triclinic LiH₈C₇IN₂O₂ (P-1, #2) was studied in ML-r2SCAN+rVV10, where its Poisson ratio equals 0.312.
orthorhombic InO₆SeV (Pmm2, #25) was studied in ML-r2SCAN+U, where its Poisson ratio equals 0.295.
orthorhombic AlMoPt₆ (Pmmm, #47) was studied in ML-r2SCAN, where its Poisson ratio equals 0.329.
hexagonal AsAuTi (P-6m2, #187) was studied in ML-r2SCAN, where its Poisson ratio equals 0.389.